ML estimates for real and hypothetical materials (not simulated directly):

With ML-RPBE, we obtain for rhombohedral Al4CdCoCu(11-26) surface (R3m) an adsorption energy of N by RPBE of -0.42 eV.
Calculations on tetragonal Ca2In4Sn3Ge (P-4m2) with ML-DFT (r2SCAN) yield a predicted band gap of 0.00 eV.
With ML-r²SCAN+rVV10 with HSE06 band edges, we obtain for a film of trigonal CaO2H2 (0001) on indium monoselenide (0001) [P63/mmc] a valence offset (film less substrate) of -0.30 eV.
Calculations on tetragonal Li6Y3Pu3Te8S4 (P42) with ML-r²SCAN+rVV10 yield a hole mass of 4.3 m_e.